Estimates for ideal, clean interfaces

Compound  Theory  Remark  Result
Im-3m Ra(100) on Pm-3m HoMg(100)  surrogate r²SCAN+rVV10  -  work of separation per unit area 1.06 J/m2
Pm-3m TiTc (111) deposited on Fd-3m Pd13Te3 (111)  surrogate r²SCAN+rVV10  -  work of separation per unit area 5.08 J/m2
Fm-3m Pd (111) deposited on Imm2 Cu2GeTe3 (121)  surrogate r²SCAN+rVV10  -  work of separation per unit area 2.28 J/m2
Pmn21 Cu2MgSiS4 (010) deposited on P63/m AcCl3 (10-10)  surrogate r²SCAN+rVV10  -  work of separation per unit area 0.27 J/m2
Pm-3m TbMg (111) deposited on I-42m V3S (110)  surrogate r²SCAN+rVV10  -  work of separation per unit area 2.58 J/m2
R-3m Pt3Te4 (0001) deposited on I4/mmm HfH2 (101)  surrogate r²SCAN+rVV10  -  work of separation per unit area 1.07 J/m2
MgTiO3 (0001) (ilmenite type) with a W (110) overlayer  surrogate r²SCAN+rVV10  this method failed a lab check: a work of adhesion's change between two substrates  interface separation energy 1.37 J/m2
R-3c Fe2O3 (10-11) deposited on R-3m BaGeF6 (01-12)  surrogate r²SCAN+rVV10  -  work of separation per unit area 0.61 J/m2
P6/mmm YCo5(10-10) on P-31m Ta2N(10-10)  surrogate r²SCAN+rVV10  -  work of separation per unit area 4.39 J/m2
P-6m2 MoC(10-10) on I4/mmm Ba2ZnN2(101)  surrogate r²SCAN+rVV10  this method failed a lab check: work of separation  work of separation per unit area 0.95 J/m2
Im-3m Na (110) deposited on Fm-3m Th (111)  surrogate r²SCAN+rVV10  -  work of separation per unit area 0.84 J/m2
LaAlO3 (11−20) (rhombohedral perovskite type) with a Pb (001) overlayer  surrogate r²SCAN+rVV10  this method failed a lab check: a work of adhesion's change between two substrates  interface separation energy 0.45 J/m2
Fm-3m Co (100) deposited on I-4 ZnGa2Se4 (001)  surrogate r²SCAN+rVV10  this method failed a lab check: work of separation  work of separation per unit area 2.08 J/m2
P-3m1 Ni2In3 (0001) deposited on Pm-3m TiRu (110)  surrogate r²SCAN+rVV10  -  work of separation per unit area 2.77 J/m2
Pm-3m FeCo(110) on Pm-3m Pd3Sn(110)  surrogate r²SCAN+rVV10  -  work of separation per unit area 3.53 J/m2
Fm-3m Pb (111) deposited on Im-3m Cs (110)  surrogate r²SCAN+rVV10  -  work of separation per unit area 0.56 J/m2
I41md TaAs (101) deposited on Pm-3m LaPd3 (100)  surrogate r²SCAN+rVV10  -  work of separation per unit area 3.18 J/m2
Cmcm ScGe(010) on Cmcm Al2TiO5(010)  surrogate r²SCAN+rVV10  this method failed a lab check: work of separation  work of separation per unit area 1.35 J/m2
P4/mmm MnPd (101) deposited on Pnma BaCu2S2 (100)  surrogate r²SCAN+rVV10  this method failed a lab check: work of separation  work of separation per unit area 2.19 J/m2
Pm-3m MgAu (110) deposited on Pnma GdGaO3 (100)  surrogate r²SCAN+rVV10  this method failed a lab check: work of separation  work of separation per unit area 1.16 J/m2
Pnma Ru2Si (100) deposited on Pmna PdP2O6 (210)  surrogate r²SCAN+rVV10  this method failed a lab check: work of separation  work of separation per unit area 2.19 J/m2
I4/mmm In (001) deposited on P63/mmc YCuO2 (10-10)  surrogate r²SCAN+rVV10  this method failed a lab check: work of separation  work of separation per unit area 0.69 J/m2
Ce(001) on CaO(110) (rock salt structure)  surrogate r²SCAN+rVV10  this method failed a lab check: a work of adhesion's change between two substrates  interface separation energy 1.67 J/m2
Si-ended CoSi (111) (FeSi type) with a Sn (100) overlayer  surrogate r²SCAN+rVV10  this method has passed no lab check, and failed one on pairs that react  interface separation energy 2.16 J/m2